Sr3Mg2Au2Sb4 [P-3m1]
functional: ML-r2SCAN
bulk modulus K: 47 GPa

BiNbO4 [I4/mmm]
functional: ML-r2SCAN
bulk modulus K: 133 GPa

Al<sub>6</sub>In<sub>5</sub>LuO<sub>18</sub> [#8]
functional: ML-r2SCAN
bulk modulus K: 184 GPa

Y4Nb5Al2O16 [Pbam]
functional: ML-r²SCAN+U
bulk modulus K: 176 GPa

Ge<sub>7</sub>Ta<sub>6</sub>Zr<sub>3</sub> [#109]
functional: ML-PBEsol
bulk modulus K: 182 GPa

Pr2Ni15 [R-3m]
functional: ML-r2SCAN
bulk modulus K: 160 GPa

ThTe7Pt10 [P-6]
functional: ML-r2SCAN
bulk modulus K: 119 GPa

As<sub>2</sub>S<sub>5</sub>Si [#19]
functional: ML-r²SCAN+rVV10
bulk modulus K: 14 GPa

K2Sn3O7 [Pnma]
functional: ML-r2SCAN
bulk modulus K: 97 GPa

H<sub>8</sub>K<sub>3</sub>Mg<sub>2</sub>Rb [#23]
functional: ML-r²SCAN+rVV10
bulk modulus K: 19 GPa

GaSe<sub>8</sub>Zn<sub>6</sub> [#225]
functional: ML-r2SCAN
bulk modulus K: 70 GPa

C<sub>4</sub>CuTi<sub>8</sub> [#19]
functional: ML-r2SCAN
bulk modulus K: 167 GPa

NaSn<sub>2</sub> [#119]
functional: ML-r²SCAN+rVV10
bulk modulus K: 34 GPa

BaSr<sub>4</sub>Zn<sub>2</sub> [#65]
functional: ML-r2SCAN
bulk modulus K: 15 GPa

Br<sub>3</sub>GaRb [#14]
functional: ML-r²SCAN+rVV10
bulk modulus K: 13 GPa

MgSc<sub>2</sub>Tc [#225]
functional: ML-r2SCAN
bulk modulus K: 88 GPa